{"formula": "Zn2Al2PN5", "sg": "Pmmn", "xc": "ML-r2SCAN+rVV10", "effective mass of electrons [mₑ]": 0.40}
{"formula": "Cd₂CrMgCa₂Ge₂N₈", "sg": "I4̄, #82", "xc": "ML-DFT-r2SCAN", "effective mass of electrons [mₑ]": 1.50}
{"formula": "AgNa₄Ba₃Sb₃As₂", "sg": "P1̄, #2", "xc": "ML-r2SCAN+rVV10", "effective mass of electrons [mₑ]": 0.43}
{"formula": "CuMgAs", "sg": "Cm, #8", "xc": "ML-DFT-r2SCAN", "effective mass of electrons [mₑ]": 0.271}
{"formula": "Rb₃TlF₆", "sg": "P2₁/c, #14", "xc": "ML-r2SCAN+rVV10", "effective mass of electrons [mₑ]": 0.83}
{"formula": "CuBrCl₃", "sg": "P1, #1", "xc": "ML-r2SCAN+rVV10", "effective mass of electrons [mₑ]": 4.9}
{"formula": "InKS₂", "sg": "I4/mcm, #140", "xc": "ML-r2SCAN+rVV10", "effective mass of electrons [mₑ]": 0.34}
{"formula": "Y₃Nd₄Li₆B₃O₁₈", "sg": "P1̄, #2", "xc": "ML-DFT-r2SCAN", "effective mass of electrons [mₑ]": 1.84}
{"formula": "ReRb₂Br₅F", "sg": "I4mm, #107", "xc": "ML-r2SCAN+rVV10", "effective mass of electrons [mₑ]": 7.2}
{"formula": "MgCdAs4", "sg": "Pc", "xc": "ML-DFT-r2SCAN", "effective mass of electrons [mₑ]": 0.36}
{"formula": "Sr₄Sb₂O₉", "sg": "P6₃/m, #176", "xc": "ML-DFT-r2SCAN", "effective mass of electrons [mₑ]": 0.45}
{"formula": "C₂₇H₄₁NO₈S", "sg": "P1, #1", "xc": "ML-r2SCAN+rVV10", "effective mass of electrons [mₑ]": 14.2}
{"formula": "SnInTlSe₄", "sg": "P6̄m2, #187", "xc": "ML-r2SCAN+rVV10", "effective mass of electrons [mₑ]": 0.38}
{"formula": "ZrIn14SnO24", "sg": "I4mm", "xc": "ML-DFT-HSE06", "effective mass of electrons [mₑ]": 0.33}
{"formula": "C₁₁H₁₆N₂O₅As", "sg": "P1̄, #2", "xc": "ML-r2SCAN+rVV10", "effective mass of electrons [mₑ]": 6.8}
{"formula": "LaHo₃O₁₂H₁₂", "sg": "P6̄, #174", "xc": "ML-DFT-r2SCAN", "effective mass of electrons [mₑ]": 0.60}
{"formula": "Rb₃GeSe₃", "sg": "C2/c, #15", "xc": "ML-r2SCAN+rVV10", "effective mass of electrons [mₑ]": 0.78}
{"formula": "YFe₄LiO₈", "sg": "Cmmm, #65", "xc": "ML-DFT-r2SCAN", "effective mass of electrons [mₑ]": 4.8}
{"formula": "V₂PuPbO₈", "sg": "C2/m, #12", "xc": "ML-DFT-r2SCAN", "effective mass of electrons [mₑ]": 20.7}
{"formula": "Ag₃K₂CsSb₂", "sg": "R3̄m, #166", "xc": "ML-r2SCAN+rVV10", "effective mass of electrons [mₑ]": 0.30}
{"formula": "ZrHf₂O₅Se", "sg": "P2₁/c, #14", "xc": "ML-r2SCAN+rVV10", "effective mass of electrons [mₑ]": 1.26}
{"formula": "Sn₄Al₂O₁₁", "sg": "I4/m, #87", "xc": "ML-r2SCAN+rVV10", "effective mass of electrons [mₑ]": 0.34}
{"formula": "calcium orthostannate (Ca₂SnO₄)", "sg": "P4₁22, #91", "case": "carriers: electrons", "xc": "ML-HSE06 with spin-orbit coupling where it matters", "effective mass of electrons [mₑ]": 0.42}
{"formula": "La4(Te4O10)(SO4)4", "sg": "P-1", "xc": "ML-DFT-r2SCAN", "effective mass of electrons [mₑ]": 3.2}
{"formula": "C₁₄H₂₀O₄", "sg": "P1̄, #2", "xc": "ML-r2SCAN+rVV10", "effective mass of electrons [mₑ]": 5.6}
{"formula": "Ba2NdVO6", "sg": "C2/m", "xc": "ML-DFT-r2SCAN", "effective mass of electrons [mₑ]": 1.01}
{"formula": "Si8H7CdFO6", "sg": "P-1", "xc": "ML-r2SCAN+rVV10", "effective mass of electrons [mₑ]": 1.50}
{"formula": "C12H26Br2F2O2", "sg": "P-1", "xc": "ML-r2SCAN+rVV10", "effective mass of electrons [mₑ]": 2.32}
{"formula": "Ti₂PbO₆", "sg": "P3̄1m, #162", "xc": "ML-DFT-r2SCAN", "effective mass of electrons [mₑ]": 0.54}
{"formula": "C₈H₁₇B₁₀NO", "sg": "P2₁, #4", "xc": "ML-r2SCAN+rVV10", "effective mass of electrons [mₑ]": 10.1}
{"formula": "Rb2AcBiS4", "sg": "P2/m", "xc": "ML-r2SCAN+rVV10", "effective mass of electrons [mₑ]": 0.42}
{"formula": "YMn₃O₈", "sg": "P6₃mc, #186", "xc": "ML-r2SCAN+U", "effective mass of electrons [mₑ]": 5.0}